Estimated by a model fitted to DFT

ML-r²SCAN+rVV10 run on rhombohedral RbTmS2 (0001) with a cubic KZnF3 (100) overlayer finished: ideal work of separation = 0.39 J/m²
ML-r²SCAN+rVV10 run on B2 TmTl (111) with a tetragonal Zr2Ni (110) overlayer finished: ideal work of separation = 3.21 J/m²